A machine-learned model estimated all of the following values to approximate the stated functional; they are not calculations or measurements. Some random noise has been added.

Question: For the Re(Zn)–Cu(i) complex in zinc-blende ZnS, what is the binding energy E_b (neutral defects, energy released on pairing) in surrogate HSE? Answer: about 0.6 eV.
Method: surrogate HSE; property: Eb for neutral defects (isolated defects minus complex); structure: a substitutional Si impurity next to a substitutional N impurity in α-germanium; value: 0.0 eV.
Based on surrogate r²SCAN, the work of separation after relaxation for an overlayer of Ag(111) on Ti-ended Ti2SC(0001) with 2/3 ML of N at the buried interface (remark: not checked against measurements) is estimated at 0.77 J m-2.
If you need the relaxed work of separation (cost per unit area of detaching the film, with the impurity on the more favourable face) for Sc(0001) on Ta-ended Ta2B(001) with C impurities at 4.0e14 cm⁻² between them (remark: this method has passed no lab check, and failed one on pairs that react), surrogate r2SCAN+rVV10 gives about 3.6 J m-2.
Density functional theory with surrogate HSE puts the Eb (energy cost of separating the pair) for neutral defects for the (Au_i–Cl_i) defect complex in antiferrodistortive SrTiO3 at 1.87 eV.
The entry for a pair made of arsenic-site fluorine and a sodium interstitial (F<sub>As</sub>–Na<sub>i</sub>) in CuAu-I ordered In<sub>0.5</sub>Ga<sub>0.5</sub>As (P-4m2, no. 115, ordered arrangement of the alloy atoms) records the surrogate HSE association energy for neutral pair from neutral constituents (energy released on pairing) as 1.1 eV.
The entry for a substitutional Ga atom at the interface between TiGe2 and Si(111) (remark: an idealized interface) records the surrogate r²SCAN segregation energy (minimum dopant energy over interface sites minus its energy within the semiconductor) as -1.0 eV.
The value we adopt for the surrogate HSE binding energy of the complex (neutral defects, isolated defects minus complex) of a nearest-neighbor Al_Cu–Mg_Cu pair in cubic Cu2O (Pn-3m, No. 224) is 1.0 eV.
In the surrogate r2SCAN+rVV10 description of In(101) on Nb-ended NbB2(0001) with a sheet density of 1.1e15 S atoms per cm² where the two meet (remark: this method has passed no lab check, and failed one on pairs that react), the impurity-modified work of separation is 0.8 J m-2.
The short answer is that the surrogate r²SCAN segregation energy (dopant energy at the best interface site minus that inside the semiconductor) for C occupying one Ge site at the interface that Ge(100) forms with OsB2 (remark: an idealized interface) is 0.0 eV.
System: Ag(111) bonded to Mo-ended Mo2B(001) with Ti at a coverage of 1 ML in between (remark: not checked against measurements); functional: surrogate r²SCAN; interfacial work of separation: 3.0 J m-2.
In surrogate r²SCAN, the best-site segregation energy (interface minus semiconductor interior) associated with N on a host lattice site at the Si(100) face beneath a layer of a-Y0.8Sr0.2O1.4 (remark: an idealized interface; a learned potential made the glass) is -1.43 eV.
For reference, the surrogate HSE sequential binding energy (energy with which the preformed neutral cluster holds one further neutral interstitial) for a single B interstitial trapped by a cluster of three Al substituted next to a vacancy in diamond-cubic germanium is 4.8 eV.
The binding energy (positive if they attract) (between neutral defects) obtained with surrogate HSE for a defect pair of Be at the Si position and F in an interstitial position in zinc-blende SiGe (F-43m, #216, an ordered alloy) is about 1.5 eV.
The entry for substitutional Ga on the Si site at the a-Al0.5Ca0.5O0.91N0.23/Si3Ge(001) interface (remark: an idealized interface; a learned potential made the glass) records the surrogate r²SCAN bulk-to-interface transfer energy (dopant energy at the best interface site minus that in the semiconductor) as -0.3 eV.
